Machine-learning estimates for known or invented materials

ML-HSE06 predicts that CdSrAsCl (R$\bar{3}$m, rhombohedral) has a predicted band gap of 1.58 eV. ML-HSE06 predicts that ZrUAgS$_4$ (P1, triclinic) has a predicted band gap of 0.79 eV. ML-HSE06 predicts that CuHgMn3P5 (C2) has a predicted band gap of 0.00 eV. ML-G0W0 with spin-orbit coupling predicts that Be$_3$MgSe$_4$ (Pbam, orthorhombic) has a predicted band gap of 4.41 eV.